Estimates, from a fitted model

# ML-estimated elastic constant c13 [GPa]; ML-estimated formation enthalpy [eV per atom]; ML-estimated Young's modulus [gigapascals]
Ba₂GeN₂: 37.4, -0.77, 72
Al₃TlB₂As₄C₇: 31.5, 0.17, 88
zirconium cadmium oxide Zr₀.₇₃Cd₀.₂₇O₂: 113, -3.2, 184
cobalt iodide CoI₃: 8.6, -0.26, 21.3
Er₇Ge₁₂Mn₄N: 44.9, -0.68, 147
lithium gallium fluoride LiGaF₄: 46.5, -3.1, 88
titanium iron oxide Ti₀.₆Fe₁.₄O₃ [R3̄, no. 148]: 141, -2.2, 182
zirconium antimonide ZrSb₃: 43.6, -0.53, 106